A fitted model's guesses for real and hypothetical materials (not calculations)

## chromium(110)/Ti-terminated tetragonal perovskite-type lead titanate (100)
ML-r²SCAN+rVV10 with HSE06 band edges results
electron barrier: 0.23 eV

## Pb(111) on BeAl2O4(101) (olivine structure)
ML-r²SCAN+rVV10 with HSE06 band edges results
electron barrier: 4.52 eV